Machine-learning estimates, not calculations

Formula & Functional & Remark & Work of separation W_sep [J/m²] \\
\hline
Pm-3m TiTc(100) on Pbam Ti9Se2(010) & ML-estimated r2SCAN+rVV10 & - & 4.13 \\
rhombohedral PdCoO2 (01-12) on top of orthorhombic K2PtS2 (011) & ML-estimated r2SCAN+rVV10 & this method failed a lab check: work of separation & 0.8 \\
tetragonal dihafnium silicide (101) on top of tetragonal VNi3 (112) & ML-estimated r2SCAN+rVV10 & - & 4.37 \\
cubic nickel monoaluminide (110) on top of hexagonal barium aluminate (0001) & ML-estimated r2SCAN+rVV10 & this method failed a lab check: work of separation & 1.29 \\